Surrogate-model predictions

ML-predicted DFT-HSE06 gives an interstitial Li atom adjacent to a W-on-Hf substitution (Li_i–W_Hf) in monoclinic hafnium dioxide (P2_1/c) a binding energy of the complex for EF at midgap (energy cost of separating the pair) of -0.05 eV.
ML-DFT-HSE06 gives an interstitial Be atom adjacent to a Be-on-Si substitution (Be_i–Be_Si) in zinc-blende Si0.5Ge0.5 (ordered mixed crystal) a binding energy of the complex for EF at the CBM (energy cost of separating the pair) of 0.42 eV.
ML-DFT-HSE06 predicts that an interstitial Cr atom adjacent to an interstitial Cr atom (Cr_i–Cr_i) in beta-gallia has a binding energy of the complex for (Cr_i–Cr_i)²⁺ formed from Cr_i⁺ + Cr_i⁺ (energy cost of separating the pair) of 0.25 eV.
ML-DFT-HSE06 predicts that the Si self-interstitial adjacent to a Ba-on-Si substitution (Si_i–Ba_Si) in β-trisilicon tetranitride (P6_3/m) has a binding energy of the complex for (Ba_Si–Si_i)⁻ formed from Ba_Si²⁻ + Si_i⁺ (energy cost of separating the pair) of 2.38 eV.
ML-predicted DFT-HSE06 gives a substitutional Pd dopant adjacent to a substitutional N dopant (Pd_Si–N_Si) in diamond cubic elemental silicon (Fd-3m) a binding energy of the complex for (N_Si–Pd_Si)⁻ formed from N_Si⁰ + Pd_Si⁻ (energy cost of separating the pair) of 1.78 eV.
ML-DFT-HSE06 predicts that C on Cd's site next to N on Te's site in zinc-blende CdTe (F-43m) has a binding energy of the complex for EF at the CBM (energy cost of separating the pair) of 0.46 eV.
ML-estimated DFT-HSE06 predicts that a Mn-on-Al substitution adjacent to a Mg-on-Al substitution (Mn_Al–Mg_Al) in wurtzite aluminium nitride has a binding energy of the complex for (Mg_Al–Mn_Al)⁺ formed from Mg_Al⁻ + Mn_Al²⁺ (energy cost of separating the pair) of 1.11 eV.
ML-estimated DFT-HSE06 predicts that the C self-interstitial adjacent to a substitutional Te dopant (C_i–Te_C) in diamond (carbon) has a binding energy of the complex for (Te_C–C_i)⁺ formed from Te_C⁺ + C_i⁰ (energy cost of separating the pair) of 3.62 eV.
surrogate DFT-HSE06 gives Be on Si's site next to Mo on Hf's site in HfSiO4 (I41/amd) a binding energy of the complex for (Be_Si–Mo_Hf)²⁻ formed from Be_Si²⁻ + Mo_Hf⁰ (energy cost of separating the pair) of 0.23 eV.
ML-DFT-HSE06 gives a Zn-on-C substitution adjacent to a Mo-on-C substitution (Zn_C–Mo_C) in 4H-carborundum a binding energy of the complex for (Mo_C–Zn_C)⁺ formed from Mo_C²⁺ + Zn_C⁻ (energy cost of separating the pair) of 1.49 eV.
ML-DFT-HSE06 gives an interstitial Ni atom adjacent to an O vacancy (Ni_i–V_O) in A-type lanthanum(III) oxide a binding energy of the complex for (V_O–Ni_i)⁺ formed from V_O⁺ + Ni_i⁰ (energy cost of separating the pair) of 0.5 eV.
ML-estimated DFT-HSE06 gives Hf on Al's site next to interstitial Mn in α-Al2O3 (R-3c) a binding energy of the complex for (Hf_Al–Mn_i)⁰ formed from Hf_Al⁰ + Mn_i⁰ (energy cost of separating the pair) of 1.4 eV.
ML-DFT-HSE06 predicts that O on Ti's site next to W on Ti's site in anatase TiO2 (I41/amd) has a binding energy of the complex for neutral defects (energy cost of separating the pair) of 1.09 eV.
ML-DFT-HSE06 predicts that an interstitial Cu atom adjacent to a Na-on-Y substitution (Cu_i–Na_Y) in C-type yttrium(III) oxide has a binding energy of the complex for (Na_Y–Cu_i)³⁻ formed from Na_Y²⁻ + Cu_i⁻ (energy cost of separating the pair) of -0.19 eV.
ML-estimated DFT-HSE06 predicts that a P-on-O substitution adjacent to a Mg-on-Zr substitution (P_O–Mg_Zr) in ordered Hf0.5Zr0.5O2 (Pc) (ordered mixed crystal) has a binding energy of the complex for (Mg_Zr–P_O)⁵⁺ formed from Mg_Zr²⁻ + P_O⁷⁺ (energy cost of separating the pair) of 3.82 eV.
surrogate DFT-HSE06 predicts that a Zr-on-Mo substitution adjacent to an Y-on-Mo substitution (Zr_Mo–Y_Mo) in 2H-molybdenum(IV) sulfide (P6_3/mmc) has a binding energy of the complex for (Y_Mo–Zr_Mo)⁴⁻ formed from Y_Mo²⁻ + Zr_Mo²⁻ (energy cost of separating the pair) of -1.48 eV.